Rough figures, taken from calculations and perturbed at random

diamond cubic Si (space group Fd-3m), interstitial Cl by approximate HSE06 => transition level below conduction band (+1/0) 0.5 eV
4H-SiC, fluorine-on-carbon substitution next to a boron-on-silicon substitution by approximate HSE06 => transition level below conduction band (+2/0) 1.54 eV